Formula & Symmetry & Theory & Direct absorption edge (α = 10 μm⁻¹) [eV] \\
\hline
Ca1 Hf1 Lu2 Se6 & C2/m, No. 12 & ML-r²SCAN shifted to the HSE06 gap & 3.03 \\
H28 N6 Ni1 P12 Se2 & P$\bar{1}$, No. 2 & ML-r²SCAN+rVV10 shifted to the HSE06 gap & 4.12 \\
CaGe5Te6 & C2/m & ML-r²SCAN+rVV10 shifted to the HSE06 gap & 1.22 \\
CdRe$_{2}$O$_{8}$ (cadmium perrhenate) & C2/m, No. 12 & ML-r²SCAN+U+rVV10 shifted to the HSE06 gap & 5.57 \\
Cl1 Ga2 H3 & Pmn2$_{1}$, No. 31 & ML-r²SCAN+U+rVV10 shifted to the HSE06 gap & 4.36 \\
F6 K1 Rb1 Te1 & P3, No. 143 & ML-r²SCAN shifted to the HSE06 gap & 6.36 \\
As4 H4 Li1 O14 Tl1 & P$\bar{1}$, No. 2 & ML-r²SCAN+U+rVV10 shifted to the HSE06 gap & 5.51 \\
Al1 F6 Na1 Sr1 & Pna2$_{1}$, No. 33 & ML-r²SCAN shifted to the HSE06 gap & 10.49 \\
Ba1 S5 Sn4 & Immm, No. 71 & ML-r²SCAN+rVV10 shifted to the HSE06 gap & 1.56 \\
H14 Mn1 N10 P14 & P$\bar{1}$, No. 2 & ML-r²SCAN+rVV10 shifted to the HSE06 gap & 4.74 \\
Ga1 Na6 O11 Sc3 Zn2 & R$\bar{3}$m, No. 166 & ML-r²SCAN shifted to the HSE06 gap & 5.95 \\
K3 Te3 Y1 & R$\bar{3}$, No. 148 & ML-r²SCAN+rVV10 shifted to the HSE06 gap & 3.19 \\
Co1 Cs1 Ir1 S3 & P2$_{1}$/m, No. 11 & ML-r²SCAN shifted to the HSE06 gap & 2.40 \\
Ca1 Pb2 Se3 & Immm, No. 71 & ML-r²SCAN shifted to the HSE06 gap+SOC & 1.68 \\
As2 Co1 K4 & R$\bar{3}$m, No. 166 & ML-r²SCAN+rVV10 shifted to the HSE06 gap & 2.14 \\
Al1 Nb1 O8 Sr4 & P2$_{1}$/c, No. 14 & ML-r²SCAN shifted to the HSE06 gap & 5.19 \\